Estimates for ideal, clean interfaces

Q: What does ML-r2SCAN+rVV10 give for trigonal tantalum hemicarbide (0001) deposited on hexagonal niobium nitride (10-11)?
A: The work of separation is 4.62 J/m².

Task: estimate the ML-r2SCAN+rVV10 result for P-62m Pt2Ge(10-10) on Pm-3m YAg(110).
Answer: work of separation 3.5 J/m²

Q: What does ML-r2SCAN+rVV10 give for nickel(001) in contact with α-cristobalite-structured silica(111) (remark: this method failed a lab check: a work of adhesion's change between two substrates)?
A: The work of separation is 1.09 J/m².

Q: What does ML-r2SCAN+rVV10 give for P63/mmc Tc(0001) on R-3m KLaTe2(0001) (remark: this method failed a lab check: work of separation)?
A: The work of separation is 0.37 J/m².

Task: estimate the ML-r2SCAN+rVV10 result for cubic niobium monoxide (100) deposited on cubic copper(110).
Answer: work of separation 3.1 J/m²

Q: What does ML-r2SCAN+rVV10 give for tetragonal indium(110) deposited on cubic actinium(110)?
A: The work of separation is 2.04 J/m².

Q: What does ML-r2SCAN+rVV10 give for cubic PtIn<sub>2</sub>(111) deposited on cubic PrMg(110)?
A: The work of separation is 2.03 J/m².

Q: What does ML-r2SCAN+rVV10 give for hexagonal niobium digermanide (0001) deposited on cubic lithium chloride (100) (remark: this method failed a lab check: work of separation)?
A: The work of separation is 0.57 J/m².

Q: What does ML-r2SCAN+rVV10 give for tetragonal iron platinum (101) deposited on tetragonal dimolybdenum nitride (101)?
A: The work of separation is 4.2 J/m².

Task: estimate the ML-r2SCAN+rVV10 result for P63/mmc Cr2AlC(10-10) on Fm-3m Li2S(110) (remark: this method failed a lab check: work of separation).
Answer: work of separation 0.53 J/m²

Q: What does ML-r2SCAN+rVV10 give for cubic titanium nickel tin (110) deposited on tetragonal AgLaOS(102)?
A: The work of separation is 1.82 J/m².

Task: estimate the ML-r2SCAN+rVV10 result for orthorhombic lead bromide (001) deposited on rhombohedral SmSI(0001).
Answer: work of separation 0.26 J/m²

Q: What does ML-r2SCAN+rVV10 give for cubic HfRu(111) deposited on tetragonal Nb<sub>4</sub>O<sub>5</sub>(201)?
A: The work of separation is 2.98 J/m².

Q: What does ML-r2SCAN+rVV10 give for hexagonal magnesium(0001) deposited on orthorhombic barium chloride (001) (remark: this method failed a lab check: work of separation)?
A: The work of separation is 0.32 J/m².

Q: What does ML-r2SCAN+rVV10 give for titanium nitride (001) in contact with lithium carbonate (001) (remark: this method failed a lab check: a work of adhesion's change between two substrates)?
A: The work of separation is 0.54 J/m².

Task: estimate the ML-r2SCAN+rVV10 result for cubic terbium arsenide (100) deposited on cubic SrTl(110).
Answer: work of separation 1.17 J/m²